Estimated by a model fitted to DFT

crystal; case; functional; complex binding energy for (C_O–Li_i) (q = +5) formed from C_O (q = +4) + Li_i (q = +1) (positive if bound) [eV]
baddeleyite (zirconium(IV) oxide); Li-C pair (Li_i–C_O); surrogate HSE06; -0.24